Machine-learning estimates, not calculations

Compound, Space group, System, Functional, Remark, Result
3C-CSi, -, As incorporated on the C sublattice adjacent to a vanadium interstitial defect, surrogate HSE, -, "Eb ((As_C-vanadium_i)⁰ formed from As_C⁺¹ + vanadium_i⁰ + e⁻, isolated defects minus complex) 0.33 eV"
hexagonal La2O3, P-3m1, Be incorporated on the La sublattice adjacent to Na incorporated on the La sublattice, ML-HSE, -, "Eb ((Be_La-Na_La)⁻¹ formed from Be_La⁻¹ + Na_La⁰, isolated defects minus complex) 0.79 eV"
SZn, F-43m, "Mo interstitial migration, zinc-blende, q=+3", ML-r²SCAN, -, migration barrier 1.35 eV
diamond cubic Si, Fd-3m, Pt on Si's site next to interstitial Cl, ML-estimated HSE, shallow levels aren't counted, charge-state transition level (+1/0) referenced to the VBM 0.58 eV
GaInO4Zn, P2/m, "Sb incorporated on the Zn sublattice adjacent to Sn incorporated on the Zn sublattice, modeled as an ordered alloy", estimated HSE, -, "Eb ((Sb_Zn-Sn_Zn)⁺¹ formed from Sb_Zn⁺¹ + Sn_Zn⁺¹ + e⁻, isolated defects minus complex) -0.08 eV"
beta-N4Si3, -, Hf incorporated on the Si sublattice adjacent to a Si-site vacancy, estimated HSE, -, "Eb ((Hf_Si-V_Si)⁻⁴ formed from Hf_Si⁰ + V_Si⁻⁴, isolated defects minus complex) 1.41 eV"
rutile SnO2, P42/mnm, "Se on O's site next to interstitial vanadium (V, which isn't a vacancy)", ML-HSE, -, "Eb (neutral pair from neutral constituents, isolated defects minus complex) 0.34 eV"
GaN, -, P incorporated on the Ga sublattice adjacent to a Cr interstitial defect, ML-HSE, -, "Eb ((P_Ga-Cr_i)⁺¹ formed from P_Ga⁺¹ + Cr_i⁰, isolated defects minus complex) 1.38 eV"
OZn, -, Cu incorporated on the Zn sublattice adjacent to Cu incorporated on the Zn sublattice, ML-estimated HSE, -, "Eb (EF at the CBM, isolated defects minus complex) 0.22 eV"
ferroelectric orthorhombic HfO2, -, Li incorporated on the Hf sublattice adjacent to Nb incorporated on the Hf sublattice, estimated HSE, -, "Eb ((Li_Hf-Nb_Hf)⁺¹ formed from Li_Hf⁰ + Nb_Hf⁺¹, isolated defects minus complex) 0.41 eV"
bixbyite In2O3, -, F incorporated on the O sublattice adjacent to a Mn interstitial defect, estimated HSE, -, "Eb (EF at midgap, isolated defects minus complex) -0.71 eV"
O4SiZr, I4_1/amd, "In interstitial migration, zircon-type, q=+3", ML-estimated r²SCAN, -, migration barrier 0.36 eV
hexagonal BN, -, F incorporated on the N sublattice adjacent to a B-site vacancy, surrogate HSE, shallow levels aren't counted, charge-state transition level (0/-1) referenced to the VBM 2.53 eV
corundum (Al2O3), -, Ag incorporated on the Al sublattice adjacent to Be incorporated on the Al sublattice, ML-predicted HSE, shallow levels aren't counted, charge-state transition level (-1/-2) referenced to the VBM 1.93 eV
AsGa, -, F incorporated on the As sublattice adjacent to a Ga-on-As antisite, ML-estimated HSE, -, "Eb ((F_As-Ga_As)⁺¹ formed from F_As⁺² + Ga_As⁻¹, isolated defects minus complex) 0.94 eV"
cubic O3Y2, -, Lu incorporated on the Y sublattice adjacent to Zr incorporated on the Y sublattice, surrogate HSE, -, "Eb ((Lu_Y-Zr_Y)⁰ formed from Lu_Y⁰ + Zr_Y⁰, isolated defects minus complex) 0.1 eV"